Compound; Symmetry; Case; Method; Site-exchange energy for two neighboring atoms [eV]
SnGeS₂; Pm, #6; paired Ge-on-Sn and Sn-on-Ge antisites, charge: 0; ML-r²SCAN+rVV10; -0.02
Zn₄P₆N₁₂S; I4̄3m, #217; paired N-on-S and S-on-N antisites, charge: 0; ML-r2SCAN; 5.02
NiPd₇Si₁₆; Fm3̄m, #225; paired Pd-on-Ni and Ni-on-Pd antisites, charge: 0; ML-r2SCAN; 0.08
Mn3Ga; Pm-3m; Ga and Mn on each other's sites, charge: 0; ML-r2SCAN; 0.65
Ta₂Na₂O₇; Cmc2₁, #36; paired Na-on-Ta and Ta-on-Na antisites, charge: 0; ML-r2SCAN; 2.69
Rh₅Lu₃O₁₂; Ia3̄d, #230; paired Rh-on-Lu and Lu-on-Rh antisites, charge: 0; ML-r2SCAN; 2.75
PtGe2O6; Pbcn; O and Ge on each other's sites, charge: 0; ML-r2SCAN; 10.81
mullite-type Al₄Bi₂O₉; -; paired Al-on-Bi and Bi-on-Al antisites, charge: 0; ML-r2SCAN; 3.14